## Ge/Si0.1875Ge0.6875Sn0.125 on Si(110)
ML-HSE06 + SOC results
remark: this method failed a lab check
barrier height for electrons going from Ge to Si0.1875Ge0.6875Sn0.125: -0.26 eV

## junction between In0.375Al0.625As0.6875Sb0.3125 and Al0.875Ga0.125As0.375Sb0.625 (substrate: InP(001))
ML-HSE06 + SOC results
remark: this method failed a lab check
barrier height for electrons going from In0.375Al0.625As0.6875Sb0.3125 to Al0.875Ga0.125As0.375Sb0.625: 0.16 eV

## junction between AlAs0.0625P0.375Sb0.5625 and AlAs (substrate: In0.9375Ga0.0625P(001))
ML-HSE06 + SOC results
remark: this method failed a lab check
barrier height for electrons going from AlAs0.0625P0.375Sb0.5625 to AlAs: -0.14 eV

## junction between In0.1875Ga0.8125As0.625P0.375 and SiGe (Ge content 90.625%) (substrate: GaAs(110))
ML-HSE06 + SOC results
remark: this method failed a lab check
barrier height for electrons going from In0.1875Ga0.8125As0.625P0.375 to Si0.09375Ge0.90625: -0.06 eV

## junction between AlGaP (Al content 81.25%) and InGaP (In content 37.5%) (substrate: Al0.1875Ga0.8125P(001))
ML-HSE06 + SOC results
remark: this method failed a lab check
barrier height for electrons going from Al0.8125Ga0.1875P to In0.375Ga0.625P: 0.36 eV

## Cd0.875Mg0.125S0.5Se0.5/Al0.6875Ga0.3125Sb on GaSb(001)
ML-HSE06 + SOC results
remark: this method failed a lab check
barrier height for electrons going from Cd0.875Mg0.125S0.5Se0.5 to Al0.6875Ga0.3125Sb: 1.10 eV

## Al0.5Ga0.5As/In0.375Al0.625As0.6875Sb0.3125 on GaAs(001)
ML-HSE06 + SOC results
remark: this method failed a lab check
barrier height for electrons going from Al0.5Ga0.5As to In0.375Al0.625As0.6875Sb0.3125: -0.23 eV

## junction between GaSb and InAlSb (In content 12.5%) (substrate: GaSb(001))
ML-HSE06 + SOC results
remark: this method failed a lab check
barrier height for electrons going from GaSb to In0.125Al0.875Sb: 0.42 eV

## GaSb/Al0.625Ga0.375As0.375Sb0.625 on In0.375Al0.625P(001)
ML-HSE06 + SOC results
remark: this method failed a lab check
barrier height for electrons going from GaSb to Al0.625Ga0.375As0.375Sb0.625: -0.06 eV

## junction between AlAsP (P content 6.25%) and In0.0625Al0.4375Ga0.5As (substrate: GaAs(001))
ML-HSE06 + SOC results
remark: this method failed a lab check
barrier height for electrons going from AlAs0.9375P0.0625 to In0.0625Al0.4375Ga0.5As: 0.25 eV

## junction between Al0.8125Ga0.1875As0.375Sb0.625 and GaSb (substrate: GaSb(001))
ML-HSE06 + SOC results
remark: this method failed a lab check
barrier height for electrons going from Al0.8125Ga0.1875As0.375Sb0.625 to GaSb: -0.21 eV

## junction between ZnSTe (Te content 37.5%) and GaAsSb (Sb content 37.5%) (substrate: InP(001))
ML-HSE06 + SOC results
remark: this method failed a lab check
barrier height for electrons going from ZnS0.625Te0.375 to GaAs0.625Sb0.375: -0.35 eV

## GaAs/ZnS0.5Te0.5 on GaAs(001)
ML-HSE06 + SOC results
remark: this method failed a lab check
barrier height for electrons going from GaAs to ZnS0.5Te0.5: 0.47 eV

## GaAs0.5Sb0.5/Si0.53125Ge0.46875 on Si0.5Ge0.5(110)
ML-HSE06 + SOC results
remark: this method failed a lab check
barrier height for electrons going from GaAs0.5Sb0.5 to Si0.53125Ge0.46875: 0.02 eV

## junction between InAsP (P content 18.75%) and HgCdSe (Hg content 50%) (substrate: Zn0.03Cd0.97S(110))
ML-HSE06 + SOC results
remark: this method failed a lab check
barrier height for electrons going from InAs0.8125P0.1875 to Hg0.5Cd0.5Se: -0.43 eV

## junction between InGaAs (In content 31.25%) and In0.875Al0.125As0.1875P0.8125 (substrate: GaAs(001))
ML-HSE06 + SOC results
remark: this method failed a lab check
barrier height for electrons going from In0.3125Ga0.6875As to In0.875Al0.125As0.1875P0.8125: 0.24 eV

## junction between In0.5Ga0.5As0.8125P0.1875 and GaAs (substrate: GaAs(001))
ML-HSE06 + SOC results
remark: this method failed a lab check
barrier height for electrons going from In0.5Ga0.5As0.8125P0.1875 to GaAs: 0.26 eV

## junction between AlAsSb (Sb content 68.75%) and AlSb (substrate: InP(110))
ML-HSE06 + SOC results
remark: this method failed a lab check
barrier height for electrons going from AlAs0.3125Sb0.6875 to AlSb: -0.07 eV

## AlSb/In0.1875Al0.8125As0.6875Sb0.3125 on Al0.375Ga0.625Sb(001)
ML-HSE06 + SOC results
remark: this method failed a lab check
barrier height for electrons going from AlSb to In0.1875Al0.8125As0.6875Sb0.3125: -0.38 eV

## junction between In0.8125Al0.1875As0.625P0.375 and In0.125Ga0.875P0.625Sb0.375 (substrate: InP(110))
ML-HSE06 + SOC results
remark: this method failed a lab check
barrier height for electrons going from In0.8125Al0.1875As0.625P0.375 to In0.125Ga0.875P0.625Sb0.375: 0.18 eV

## In0.1875Ga0.8125As0.0625Sb0.9375/In0.8125Al0.1875As on GaSb(001)
ML-HSE06 + SOC results
remark: this method failed a lab check
barrier height for electrons going from In0.1875Ga0.8125As0.0625Sb0.9375 to In0.8125Al0.1875As: -0.49 eV

## junction between InGaAs (In content 81.25%) and HgZnSe (Hg content 56.25%) (substrate: GaAs0.1875P0.8125(110))
ML-HSE06 + SOC results
remark: this method failed a lab check
barrier height for electrons going from In0.8125Ga0.1875As to Hg0.5625Zn0.4375Se: -0.20 eV

## junction between In0.3125Al0.1875Ga0.5As0.625P0.375 and CdMgS (Cd content 31.25%) (substrate: GaSb(001))
ML-HSE06 + SOC results
remark: this method failed a lab check
barrier height for electrons going from In0.3125Al0.1875Ga0.5As0.625P0.375 to Cd0.3125Mg0.6875S: 0.44 eV

## Al0.75Ga0.25As0.8125Sb0.1875/MgS0.875Te0.125 on InP(001)
ML-HSE06 + SOC results
remark: this method failed a lab check
barrier height for electrons going from Al0.75Ga0.25As0.8125Sb0.1875 to MgS0.875Te0.125: 0.14 eV

## junction between GeSn (Sn content 12.5%) and SiGe (Ge content 46.875%) (substrate: Si(001))
ML-HSE06 + SOC results
remark: this method failed a lab check
barrier height for electrons going from Ge0.875Sn0.125 to Si0.53125Ge0.46875: -0.09 eV

## junction between SiGe (Ge content 56.25%) and SiGe (Ge content 6.25%) (substrate: GaP(001))
ML-HSE06 + SOC results
remark: this method failed a lab check
barrier height for electrons going from Si0.4375Ge0.5625 to Si0.9375Ge0.0625: -0.28 eV

## junction between AlAsP (P content 87.5%) and GaAsP (P content 31.25%) (substrate: GaAs(110))
ML-HSE06 + SOC results
remark: this method failed a lab check
barrier height for electrons going from AlAs0.125P0.875 to GaAs0.6875P0.3125: 0.27 eV

## junction between In0.3125Al0.25Ga0.4375As0.25P0.75 and InGaP (In content 50%) (substrate: GaAs(001))
ML-HSE06 + SOC results
remark: this method failed a lab check
barrier height for electrons going from In0.3125Al0.25Ga0.4375As0.25P0.75 to In0.5Ga0.5P: -0.14 eV

## junction between ZnCdTe (Zn content 6.25%) and CdSTe (Te content 87.5%) (substrate: CdTe(110))
ML-HSE06 + SOC results
remark: this method failed a lab check
barrier height for electrons going from Zn0.0625Cd0.9375Te to CdS0.125Te0.875: -0.23 eV

## In0.5Ga0.5P/In0.25Al0.75As on In0.375Al0.625As(001)
ML-HSE06 + SOC results
remark: this method failed a lab check
barrier height for electrons going from In0.5Ga0.5P to In0.25Al0.75As: 0.29 eV

## junction between AlGaN (Al content 93.75%) and In0.1875Al0.4375Ga0.375N (substrate: Al0.47Ga0.53N(10−10))
ML-HSE06 + SOC results
remark: this method failed a lab check
barrier height for electrons going from Al0.9375Ga0.0625N to In0.1875Al0.4375Ga0.375N: -1.19 eV

## junction between AlGaAs (Al content 81.25%) and In0.25Al0.3125Ga0.4375As (substrate: Ge(110))
ML-HSE06 + SOC results
remark: this method failed a lab check
barrier height for electrons going from Al0.8125Ga0.1875As to In0.25Al0.3125Ga0.4375As: -0.08 eV